Estimated by a model fitted to DFT

At the ML-predicted r2SCAN+rVV10 level, P-6m2 MoC(10-10) on Fd-3m SrPd2(100) shows an interfacial work of separation of 3.44 J m⁻².

According to ML-predicted r2SCAN+rVV10, CuZn(110)/MgB-terminated MgB<sub>2</sub>(10−14) (remark: this method has passed no lab check, and failed one on pairs that react) has an interfacial work of separation of 2.25 J m⁻².

According to ML-predicted r2SCAN+rVV10, I4/mmm TiH2(101) on Pmn21 Ag3AsS4(010) (remark: this method failed a lab check: work of separation) has an interfacial work of separation of 1.24 J m⁻².

At the ML-predicted r2SCAN+rVV10 level, the Ta<sub>5</sub>N<sub>6</sub>(0001) [P6<sub>3</sub>/mcm]/YRh<sub>2</sub>(111) [Fd-3m] interface shows an interfacial work of separation of 4.52 J m⁻².

According to ML-predicted r2SCAN+rVV10, the Sb<sub>2</sub>Te<sub>2</sub>Se(0001) [R-3m]/KYS<sub>2</sub>(0001) [R-3m] interface has an interfacial work of separation of 0.24 J m⁻².

According to ML-predicted r2SCAN+rVV10, Pd(001)/B-terminated ScB<sub>2</sub>(0001) (remark: this method has passed no lab check, and failed one on pairs that react) has an interfacial work of separation of 4.89 J m⁻².

At the ML-predicted r2SCAN+rVV10 level, the Al(111) [Fm-3m]/Rb<sub>2</sub>P<sub>3</sub>(111) [Fmmm] interface (remark: this method failed a lab check: work of separation) shows an interfacial work of separation of 0.59 J m⁻².

According to ML-predicted r2SCAN+rVV10, the YPO<sub>4</sub>(110) [I4<sub>1</sub>/amd]/Ba<sub>3</sub>As<sub>2</sub>O<sub>8</sub>(0001) [R-3m] interface has an interfacial work of separation of 0.71 J m⁻².

At the ML-predicted r2SCAN+rVV10 level, the Nd<sub>2</sub>O<sub>3</sub>(0001) [P-3m1]/MgBe<sub>2</sub>N<sub>2</sub>(0001) [P-3m1] interface shows an interfacial work of separation of 0.89 J m⁻².

According to ML-predicted r2SCAN+rVV10, the CoSi(111) [P2<sub>1</sub>3]/Pt<sub>2</sub>Si<sub>3</sub>(0001) [P6<sub>3</sub>/mmc] interface has an interfacial work of separation of 3.45 J m⁻².

According to ML-predicted r2SCAN+rVV10, Fm-3m TaC(100) on I4/mmm Bi2O2Se(101) (remark: this method failed a lab check: work of separation) has an interfacial work of separation of 1.02 J m⁻².

According to ML-predicted r2SCAN+rVV10, the AlB<sub>2</sub>(0001) [P6/mmm]/Ga<sub>4</sub>GeO<sub>8</sub>(20-1) [C2/m] interface (remark: this method failed a lab check: work of separation) has an interfacial work of separation of 0.96 J m⁻².